LaAlO$_{3}$(11−20)–Pt(111) interface by ML-r2SCAN+rVV10 with HSE06 band edges => electron barrier 2.35 eV
rutile-structured SiO$_{2}$(100)–K(110) interface by ML-r2SCAN+rVV10 with HSE06 band edges => electron barrier 0.91 eV